Approximate values from a learned model for real and hypothetical materials

| Formula | Symmetry | System | Functional | Ionization potential (IP) [eV] |
|---|---|---|---|---|
| Li14 Mn2 S9 (1 0 2) surface | P2_1/c | - | ML-r2SCAN | 4.0 |
| K1 Ni1 O2 (1 1 0) surface | C2/m | - | ML-r2SCAN | 3.1 |
| Bi1 O1 Se2 Y1 (0 0 1) surface | P4/nmm | - | ML-r2SCAN | 5.4 |
| Mn2ThGeMo2O12 | I41/a | (001) surface | ML-r2SCAN | 6.2 |
| Ag2 Al2 Cl6 Hg3 S2 (1 0 -1) surface | P-1 | - | ML-r2SCAN | 6.5 |
| Al4Ge3Sb4SiO24 | Pmm2 | (001) surface | ML-r²SCAN+rVV10 | 7.9 |
| Mg1 O12 Sb4 Zn1 (0 1 0) surface | Cmmm | - | ML-r2SCAN | 7.9 |
| PbF2 | Pbca | (010) surface | ML-r²SCAN+rVV10 | 6.8 |
| Ga1 O4 Ta1 (3 1 1) surface | Pbcn | - | ML-r²SCAN+rVV10 | 7.7 |
| Ga5 P3 Se3 (1 1 3) surface | P4/mmm | - | ML-r2SCAN | 5.5 |
| B16 Se15 Te1 (0 0 1) surface | Cm | - | ML-r2SCAN | 5.2 |
| As4 Ca4 Sn1 (1 1 0) surface | P-43n | - | ML-r2SCAN | 3.5 |